Properties predicted by machine learning for real and hypothetical materials.

Crystal; Symmetry; System; Method; Energy of formation [eV]
La2MnO6Zr; P2_1/c; neutral missing O atom, O-rich; ML-r2SCAN+U; 6.7
B2CuO16S4; P-1; neutral missing B atom, B-rich; ML-DFT (r2SCAN); 9.6
AlB8HfO24PbY5; R3; neutral missing O atom, O-rich; ML-DFT (r2SCAN); 6.3
MgAl2Se4; I-4; neutral Se vacancy, Se-rich; ML-DFT (r2SCAN); 3.6